SnLa4As2Se in P2/m, monoclinic, pair of As_Sn and Sn_As antisite defects, charge: 0 by ML-r2SCAN+rVV10 → site-exchange energy for two neighboring atoms -0.04 eV
Ca2HfO4 in Pmc21, Ca and Hf on each other's sites, charge: 0 by ML-r²SCAN → site-exchange energy for two neighboring atoms 1.44 eV
Mn4AsNTe in Cmcm, orthorhombic, pair of As_Te and Te_As antisite defects, charge: 0 by ML-r2SCAN+rVV10 → site-exchange energy for two neighboring atoms 0.13 eV
TiPt2 in Cmcm, Pt and Ti on each other's sites, charge: 0 by ML-r²SCAN → site-exchange energy for two neighboring atoms 1.80 eV
Sr5GePdPt in P2_1/m, monoclinic, pair of Pt_Ge and Ge_Pt antisite defects, charge: 0 by ML-r²SCAN → site-exchange energy for two neighboring atoms 0.46 eV
Ru4Zr3P4 in Immm, orthorhombic, pair of P_Ru and Ru_P antisite defects, charge: 0 by ML-r²SCAN → site-exchange energy for two neighboring atoms 2.69 eV
Gd5Ge2O12 in C2/m, no. 12, interchange of one Ge atom and one Gd atom, charge: 0 by ML-r²SCAN → site-exchange energy for two neighboring atoms 2.66 eV
RhCu6Y9La5O28 in Amm2, orthorhombic, pair of La_Y and Y_La antisite defects, charge: 0 by ML-r²SCAN → site-exchange energy for two neighboring atoms -0.16 eV
Fe2TaB4 in Immm, orthorhombic, pair of Fe_Ta and Ta_Fe antisite defects, charge: 0 by ML-r²SCAN → site-exchange energy for two neighboring atoms 2.16 eV
Sc4Ge3O12 in I-43d, Sc and Ge on each other's sites, charge: 0 by ML-r²SCAN → site-exchange energy for two neighboring atoms 2.70 eV
Pt3V2 in Immm, orthorhombic, V–Pt exchange defect, charge: 0 by ML-r²SCAN → site-exchange energy for two neighboring atoms 1.00 eV
Sn6Mn6Ti in P6/mmm, hexagonal, pair of Ti_Sn and Sn_Ti antisite defects, charge: 0 by ML-r²SCAN → site-exchange energy for two neighboring atoms 1.30 eV
UBa2Li2O2S4 in P-1, triclinic, pair of Ba_Li and Li_Ba antisite defects, charge: 0 by ML-r²SCAN → site-exchange energy for two neighboring atoms 2.05 eV
IrCd15O8Te8 in P1, triclinic, pair of Ir_Cd and Cd_Ir antisite defects, charge: 0 by ML-r²SCAN → site-exchange energy for two neighboring atoms 1.49 eV
Ta3Ge in Pm-3n, cubic, pair of Ta_Ge and Ge_Ta antisite defects, charge: 0 by ML-r²SCAN → site-exchange energy for two neighboring atoms 0.48 eV
In3Ru2 in I4/mmm, tetragonal, pair of In_Ru and Ru_In antisite defects, charge: 0 by ML-r²SCAN → site-exchange energy for two neighboring atoms 2.21 eV
BaC6H in P-3m1, Ba and H on each other's sites, charge: 0 by ML-r²SCAN → site-exchange energy for two neighboring atoms 6.73 eV
TaGaO4 in Pbcn, orthorhombic, pair of Ga_Ta and Ta_Ga antisite defects, charge: 0 by ML-r²SCAN → site-exchange energy for two neighboring atoms 1.24 eV
SnRhSi in Pnma, Rh and Sn on each other's sites, charge: 0 by ML-r²SCAN → site-exchange energy for two neighboring atoms 2.40 eV
ZrTi2N in P6_3/mmc, hexagonal, pair of Zr_Ti and Ti_Zr antisite defects, charge: 0 by ML-r²SCAN → site-exchange energy for two neighboring atoms 0.83 eV
AgLa2CsS4 in Cmcm, orthorhombic, pair of S_La and La_S antisite defects, charge: 0 by ML-r2SCAN+rVV10 → site-exchange energy for two neighboring atoms 5.72 eV
Sr2CoWO6 in P-1, Co and W on each other's sites, charge: 0 by ML-r2SCAN+U → site-exchange energy for two neighboring atoms 3.06 eV
Zr21Y6C26 in Fm-3m, cubic, pair of Zr_C and C_Zr antisite defects, charge: 0 by ML-r²SCAN → site-exchange energy for two neighboring atoms 7.24 eV
In4AsP3O16 in C2/m, monoclinic, pair of In_P and P_In antisite defects, charge: 0 by ML-r²SCAN → site-exchange energy for two neighboring atoms 4.40 eV
Ni9Co2Fe in P4/mmm, tetragonal, pair of Fe_Ni and Ni_Fe antisite defects, charge: 0 by ML-r²SCAN → site-exchange energy for two neighboring atoms 0.10 eV
TiLa2 in Cmcm, La and Ti on each other's sites, charge: 0 by ML-r²SCAN → site-exchange energy for two neighboring atoms 1.05 eV
AlLiCu2O4 in P-3m1, trigonal, pair of Al_Li and Li_Al antisite defects, charge: 0 by ML-r²SCAN → site-exchange energy for two neighboring atoms 1.18 eV
PtIr2Rh6 in C2/m, monoclinic, pair of Pt_Rh and Rh_Pt antisite defects, charge: 0 by ML-r²SCAN → site-exchange energy for two neighboring atoms -0.05 eV
BiCdSbO in P4/nmm, Sb and Cd on each other's sites, charge: 0 by ML-r²SCAN → site-exchange energy for two neighboring atoms 1.44 eV
SnZn2Se4 in I-42m, tetragonal, pair of Zn_Sn and Sn_Zn antisite defects, charge: 0 by ML-r2SCAN+rVV10 → site-exchange energy for two neighboring atoms 1.23 eV
Ca2GaGe3 in Cm, Ca and Ge on each other's sites, charge: 0 by ML-r²SCAN → site-exchange energy for two neighboring atoms 1.98 eV
Cu2Zr3 in I4/mmm, tetragonal, pair of Zr_Cu and Cu_Zr antisite defects, charge: 0 by ML-r²SCAN → site-exchange energy for two neighboring atoms 1.62 eV